Estimates for ideal, clean interfaces

Calculations on the cubic perovskite-structured KMgF₃(110)/Zn(0001) interface with ML-predicted r2SCAN+rVV10 (remark: this method failed a lab check: a work of adhesion's change between two substrates) yield a W_sep of 0.36 J/m2.
With ML-predicted r2SCAN+rVV10, we obtain for P6₃/mmc NiSb(101̄1) on top of P6₃/mmc WSe₂(0001) (remark: this method failed a lab check: work of separation) a W_sep of 0.81 J/m2.
With ML-predicted r2SCAN+rVV10, we obtain for P4₂/mnm ZnF₂(110) on top of Pm3̄m KHgF₃(100) a W_sep of 1.09 J/m2.
With ML-predicted r2SCAN+rVV10, we obtain for the rock salt-structured ZrN(001)/Y(0001) interface (remark: this method has passed no lab check, and failed one on pairs that react) a W_sep of 2.39 J/m2.
Calculations on Pm3̄m HoTl(110) on top of P3̄m1 MgO₂H₂(0001) with ML-predicted r2SCAN+rVV10 (remark: this method failed a lab check: work of separation) yield a W_sep of 0.71 J/m2.
With ML-predicted r2SCAN+rVV10, we obtain for P3̄m1 Ag₂F(101̄0) on top of Fm3̄m SrO(100) (remark: this method failed a lab check: work of separation) a W_sep of 1.11 J/m2.
With ML-predicted r2SCAN+rVV10, we obtain for Pnma Nb₂C(100) on top of I4₁/amd GdVO₄(100) (remark: this method failed a lab check: work of separation) a W_sep of 1.96 J/m2.
With ML-predicted r2SCAN+rVV10, we obtain for Cmcm Fe₃Al₂Si₄(010) on top of Fm3̄m Au(111) a W_sep of 2.96 J/m2.
With ML-predicted r2SCAN+rVV10, we obtain for Pnma NdRhO₃(100) on top of P4̄3m Cu₃VSe₄(110) a W_sep of 1.29 J/m2.
With ML-predicted r2SCAN+rVV10, we obtain for I4/mmm Hf3Te2(001) on P63/mmc Ti2AlN(0001) a W_sep of 2.04 J/m2.
Calculations on P4/nmm ZrSiSe(001) on top of Pnna GeAsSe(001) with ML-predicted r2SCAN+rVV10 (remark: this method failed a lab check: work of separation) yield a W_sep of 0.31 J/m2.
With ML-predicted r2SCAN+rVV10, we obtain for Fm3̄m Au(100) on top of P6₃/mmc Al₅C₃N(0001) (remark: this method failed a lab check: work of separation) a W_sep of 1.56 J/m2.
Calculations on CuPd(110) on RuB2(110) (ruthenium diboride structure) with ML-predicted r2SCAN+rVV10 (remark: this method has passed no lab check, and failed one on pairs that react) yield a W_sep of 3.68 J/m2.
With ML-predicted r2SCAN+rVV10, we obtain for Pm3̄m Ti₃AlC(110) on top of Im3̄m Ir₃Ge₇(110) a W_sep of 4.03 J/m2.
With ML-predicted r2SCAN+rVV10, we obtain for P4/mmm NbIr(110) on Pm-3m CsBr(110) (remark: this method failed a lab check: work of separation) a W_sep of 0.6 J/m2.
With ML-predicted r2SCAN+rVV10, we obtain for P4/nmm NdOBr(001) on top of F4̄3m TiPtGe(100) a W_sep of 0.69 J/m2.
Calculations on Pm3̄m CoGa(111) on top of P3̄m1 SiTe₂(0001) with ML-predicted r2SCAN+rVV10 yield a W_sep of 2.15 J/m2.
Calculations on Fm3̄m ZrN(100) on top of Fd3̄m C(100) with ML-predicted r2SCAN+rVV10 (remark: this method failed a lab check: work of separation) yield a W_sep of 3.07 J/m2.
Calculations on I4/mcm Ta₂B(001) on top of Pm3̄m HfRu(111) with ML-predicted r2SCAN+rVV10 yield a W_sep of 4.91 J/m2.
With ML-predicted r2SCAN+rVV10, we obtain for P6₃/mmc Tc(0001) on top of C2/m Al₂O₃(100) (remark: this method failed a lab check: work of separation) a W_sep of 1.04 J/m2.
With ML-predicted r2SCAN+rVV10, we obtain for Fm3̄m Co₂FeAl(111) on top of Pnma MoGe₂(101) a W_sep of 3.85 J/m2.
With ML-predicted r2SCAN+rVV10, we obtain for I4/mcm Nb5Si3(101) on Cmc21 Si2N2O(100) (remark: this method failed a lab check: work of separation) a W_sep of 3.38 J/m2.
With ML-predicted r2SCAN+rVV10, we obtain for Pm3̄m Ti₃InN(100) on top of Fm3̄m NdS(100) a W_sep of 2.15 J/m2.
Calculations on I4/mcm Fe₂B(101) on top of P2₁/c HfO₂(101̄) with ML-predicted r2SCAN+rVV10 (remark: this method failed a lab check: work of separation) yield a W_sep of 1.84 J/m2.